Task: estimate the ML-HSE06 result for amorphous Al39Si37Y24 oxynitride with 15% N (remark: a learned potential made the glass).
Answer: estimated gap with tail states 4.68 eV

Task: estimate the ML-r2SCAN result for Ti5NbC6 (C2/m).
Answer: Drude plasma energy ħΩ_p 4.69 eV